# Approximate values from a learned model for possibly hypothetical materials (not simulated directly)

1. Ga3CoO6 (R-3, No. 148), at 300 K: ML-DFT-r2SCAN lattice thermal conductivity at a crystallite size of 100 nm 8 W/m-K
2. NaCoTe2 (Fd-3m), at 300 K: ML-r2SCAN+rVV10 lattice thermal conductivity at a crystallite size of 100 nm 1.5 W/m-K